According to ML-r²SCAN with HSE06's shift, amorphous Si62Na38 oxide (remark: a learned potential made the glass; this method failed a lab check) has an estimated Tauc gap of 5.7 eV.